Surrogate-model predictions for real and hypothetical materials.

ML-r²SCAN predicts that a neutral missing H atom in HfNiH3 (Pnma) (H-rich limit) has a formation energy of 0.44 eV. ML-r²SCAN predicts that the a-HfO2–crystalline IrRu interface (remark: a learned potential made the glass; this method failed a lab check) has an effective work function of 4.79 eV. ML-r²SCAN gives Na3SrMnN3(10-14) (R-3) (from the bulk band edges) an ionization energy of 2.21 eV. ML-r²SCAN on a learned potential's paths gives Ca diffusing interstitially in CaZrSiO5 (P-1) (ion charge: 2, path: the easiest) a migration barrier of 0.85 eV. ML-r²SCAN gives Ca3IrSi2O9(10-2) (P21/c) an ionization energy of 4.38 eV. ML-r²SCAN+rVV10 gives Ca4PBr5 (I41/amd) a shear modulus of 18.4 GPa. ML-r²SCAN predicts that Cd in Pt at 600 K has a free energy of segregation to grain boundaries of -0.20 eV. ML-HSE06 predicts that TlUS2Cl (P21/m) has an estimated band gap of 2.32 eV. ML-r²SCAN gives the a-HfO2–largely disordered Si3Tc interface (remark: a learned potential made the glass) a unrelaxed work of separation of 1.95 J/m². ML-r²SCAN+rVV10 with HSE06 band edges predicts that LaNi2(110)/gadolinium oxide (110) (remark: this method failed a lab check; 4f levels left out) has an electron barrier of 1.08 eV. ML-r²SCAN gives ZrAgGa (Pm) a formation energy of -0.38 eV/atom. ML-r²SCAN+rVV10 with HSE06 band edges gives Cmcm YGe(010) on P63/mmc BN(0001) (remark: this method failed a lab check) an electron barrier of 0.76 eV. ML-r²SCAN+rVV10 gives amorphous Ga35As34Se31 (remark: a learned potential made the glass) a density of 4.92 g/cm³. ML-r²SCAN predicts that RbCaB2HS5 (I4/m) has an electronic permittivity by r2SCAN of 3.86. ML-r²SCAN gives the a-ZrO2–crystalline Mo3Ru interface, with 4.5 interfacial O atoms per nm² (remark: a learned potential made the glass; this method failed a lab check) an effective work function of 4.38 eV. ML-r²SCAN predicts that Y2NiZn (C2/m) has a bulk modulus of 67 GPa. ML-r²SCAN gives NiOs2Al3 (P3m1) a formation energy of -0.53 eV/atom. ML-HSE06 predicts that an Y dopant on a Si site in BaGa2Si2O8 (C2/c) (remark: further charges may be stable) has a transition level above valence band (0/-1) of 1.50 eV. ML-r²SCAN+D4 predicts that the (001) surface of GeTaWS7 (P-1) has a surface energy of 0.14 J/m2. ML-r²SCAN+D3 predicts that amorphous Si32Te20Ge19S19Sb10 (remark: a learned potential made the glass) has a formation energy of -0.05 eV/atom. ML-r²SCAN+rVV10 predicts that amorphous Ge12Te36Se34Si18 (remark: a learned potential made the glass) has a Young's modulus of 15.6 GPa. ML-r²SCAN+rVV10 with HSE06 band edges predicts that palladium(111)/sodium chloride (001) has an electron barrier of 3.19 eV. ML-r²SCAN gives BeZrAs2 (I41/amd) a shear modulus of 49 GPa. ML-r²SCAN predicts that the Cu(Mg) alloy at 600 K has a free energy of segregation to grain boundaries of -0.46 eV.